Neural-network predictions for possibly hypothetical materials (not simulated directly):

Within ML-HSE06, ordered Hf0.4Ti0.6V3S8 in R-3m, #166 is found to have an estimated VBM–CBM gap of 0.03 eV.

C35N72SiZn36 in I-42m, #121 was studied in ML-HSE06, where its estimated VBM–CBM gap equals 4.21 eV.

Within ML-HSE06, C13H11AgClAs3 in P-1, #2 is found to have an estimated VBM–CBM gap of 3.36 eV.

CdDy2Hg4S7Se in C2, #5 was studied in ML-HSE06 (remark: 4f levels left out), where its estimated VBM–CBM gap equals 2.21 eV.

Within an ML model of an optimally tuned hybrid with spin-orbit coupling, CaCuLi3S3 in R3m, #160 is found to have an estimated VBM–CBM gap of 3.74 eV.

CeNaTe3Tl in P2_1/m, #11 was studied in ML-HSE06, where its estimated VBM–CBM gap equals 0.79 eV.

Within ML-HSE06, ordered Cs0.5Rb1.5AuP in Pm, #6 is found to have an estimated VBM–CBM gap of 1.46 eV.

Within ML-HSE06, C13H11N3O2Os in P-1 is found to have an estimated VBM–CBM gap of 3.24 eV.

BaGa2Li2O5 in C222, #21 was studied in ML-HSE06, where its estimated VBM–CBM gap equals 4.99 eV.

CaGe4STe7Y2 in P-4, #81 was studied in ML-HSE06, where its estimated VBM–CBM gap equals 1.35 eV.

CaMgSrTe3 in P21/m was studied in ML-HSE06, where its estimated VBM–CBM gap equals 2.20 eV.

Within ML-HSE06, CeLi2Se5Zn2 in C2/m, #12 is found to have an estimated VBM–CBM gap of 1.51 eV.

CaO4W in I4_1/a, #88 was studied in ML-HSE06, where its estimated VBM–CBM gap equals 5.76 eV.

Within ML-HSE06, Sr8La3LuTa4O24 in P21/c is found to have an estimated VBM–CBM gap of 5.20 eV.

Within ML-HSE06, BiO6Ra2Sb in C2/m, #12 is found to have an estimated VBM–CBM gap of 2.84 eV.

Within ML-HSE06, NaPb2PuO6 in P21/c is found to have an estimated VBM–CBM gap of 2.35 eV.

Within ML-HSE06, In4N5Y in R-3m, #166 is found to have an estimated VBM–CBM gap of 1.29 eV.

Within ML-HSE06, Ba3Ir2NiSe9 in P6_3/mmc, #194 is found to have an estimated VBM–CBM gap of 0.00 eV.

KLi2TcS4 in I-42m was studied in ML-HSE06, where its estimated VBM–CBM gap equals 1.50 eV.

CaNb2O8V2 in C2, #5 was studied in ML-HSE06, where its estimated VBM–CBM gap equals 2.05 eV.

KO3V in Pbcn, #60 was studied in ML-DD-RSH-CAM, where its estimated VBM–CBM gap equals 7.09 eV.

Within ML-GW (G0W0 from r2SCAN), FeO2 in I4_1/a, #88 is found to have an estimated VBM–CBM gap of 1.14 eV.

As2Ge2Se6 in C2, #5 was studied in ML-G0W0 with spin-orbit coupling, where its estimated VBM–CBM gap equals 1.97 eV.

Within ML-HSE06, BO4Zn2 in P2_1/c, #14 is found to have an estimated VBM–CBM gap of 3.99 eV.

C2H8Cl2MnN4O2 in Iba2, #45 was studied in ML-HSE06, where its estimated VBM–CBM gap equals 5.22 eV.

C5H5IrBrFO2 in P2_1/c, #14 was studied in ML-HSE06, where its estimated VBM–CBM gap equals 3.78 eV.

AlGaMg2O5 in Cc, #9 was studied in ML-HSE06, where its estimated VBM–CBM gap equals 5.09 eV.

Within ML-G0W0 with spin-orbit coupling, As4S3 in Pnma, #62 is found to have an estimated VBM–CBM gap of 3.31 eV.

Within ML-HSE06, La2BiCoO6 in P-1 is found to have an estimated VBM–CBM gap of 2.40 eV.

AlCo6Ti5 in Immm, #71 was studied in ML-HSE06, where its estimated VBM–CBM gap equals 0.00 eV.

As3GeKO6Pd2S3 in P31c, #159 was studied in ML-HSE06, where its estimated VBM–CBM gap equals 2.55 eV.

Within ML-HSE06, Ag4MnCl6F in F-43m is found to have an estimated VBM–CBM gap of 0.00 eV.